# Neural-network predictions for materials that may not exist

Task: estimate the ML-r²SCAN result for amorphous Zr68N32 (remark: a learned potential made the glass).
Answer: density 6.45 g/cm³

Q: What does ML-r2SCAN, averaged at 300 K, over all directions give for Ti2ZnBaN4 [P3121, no. 152]?
A: The mean hole mass is 1.99 mₑ.

Q: What does ML-r2SCAN+D3 give for amorphous As16Si6Te53Se25 (remark: a learned potential made the glass)?
A: The predicted gap without tail states is 1.14 eV.

Q: What does ML-r2SCAN+rVV10 give for RaCu2ThS4 [C2/m] (temperature: 300)?
A: The mean lattice thermal conductivity with one isotope of each element at 300 K by the Boltzmann equation in r2SCAN is 1.79 W/(m K).

Task: estimate the ML-r²SCAN result for Pt2Cu5Co2 [P1, no. 1].
Answer: predicted band gap 0.00 eV

Task: estimate the ML-r2SCAN+rVV10 with HSE06 band edges result for NaF (100) on top of CaMg2As2 (0001), fit 2.
Answer: valence offset (film less substrate) -6.33 eV

Task: estimate the ML-r2SCAN+rVV10 result for amorphous Bi76Nb16Ta8 oxide (remark: a learned potential made the glass).
Answer: formation energy -1.82 eV/atom

Task: estimate the ML model of a dielectric-dependent hybrid + SOC result for the β-Al0.75In0.5Ga0.75O3/β-AlGaO3 interface on a (010) β-Al0.75In0.5Ga0.75O3 substrate (remark: this method failed a lab check).
Answer: electron barrier from the first layer into the second 0.97 eV

Q: What does ML-r2SCAN+rVV10 with HSE06 band edges give for Al(001) on Y2O3(110) (bixbyite structure)?
A: The electron barrier is 1.54 eV.

Q: What does ML-r2SCAN with HSE06 band edges give for the SiGe (110)–Mg2La interface (remark: this method failed a lab check)?
A: The electron barrier is 0.63 eV.

Q: What does ML-HSE give for aluminum incorporated on the zinc sublattice in melilite-type ZnBa2Ge2O7 (remark: further charges may be stable)?
A: The transition level above valence band (+1/0) is 4.84 eV.

Q: What does ML-r²SCAN give for ReMoN [P63mc, no. 186]?
A: The plasma frequency is 4.88 eV.

Q: What does ML-r2SCAN+rVV10 give for Zr7TaO16 [P1]?
A: The mean electron effective mass is 4.7 electron masses.

Q: What does ML-r²SCAN give for Hf3BN(10-1) surface [C2/m, no. 12]?
A: The work function is 3.71 eV.

Task: estimate the ML-GGA-PBEsol result for Nb8Ra5O19 [Im-3m, no. 229].
Answer: bulk modulus 193 GPa

Task: estimate the ML-r2SCAN+rVV10 with HSE06 band edges result for antisite barium on the tin sublattice in Sn7Zn6Li14Ba7Se35 [I222, no. 23] (remark: further charges may be stable).
Answer: transition level above valence band (0/-1) 0.81 eV

Q: What does ML-r²SCAN give for Ni2Cu3Cs5H6O4 [C2/m, no. 12] (remark: without LO-TO splitting)?
A: The highest zone-center phonon frequency is 2427 cm⁻¹.

Task: estimate the ML-r²SCAN result for the crystalline Ti3ZrN4/HfO2 interface, interfacial oxygen 4.5 nm⁻² (remark: a learned potential made the glass; this method failed a lab check).
Answer: effective work function 4.66 eV

Task: estimate the ML-optB86b-vdW result for Ag3CuTiS10 [Cmcm, no. 63].
Answer: formation energy -0.29 eV per atom

Q: What does ML-r2SCAN+rVV10 with HSE06 band edges give for ZnSe (110) on top of TaON (100)?
A: The valence offset (film less substrate) is 1.66 eV.

Task: estimate the ML-r²SCAN result for a neutral N vacancy in Hf3SnN [Cmcm] (N-rich).
Answer: formation energy 4.21 eV

Task: estimate the ML-r²SCAN result for WPb4Pa4ErBrO18 [Cmc21, no. 36].
Answer: mean electron effective mass 14.7 electron masses

Q: What does ML-HSE give for nitrogen incorporated on the oxygen sublattice in PdBr2O6 [P21/c, no. 14] (remark: further charges may be stable)?
A: The transition level above valence band (0/-1) is 2.20 eV.

Q: What does ML-r2SCAN+rVV10 give for glassy Ge–Si–Nb–O (21.1 at.% Ge, 9.2 at.% Si, 2.6 at.% Nb and 67.1 at.% O) (remark: a learned potential made the glass)?
A: The density is 3.26 g/cm³.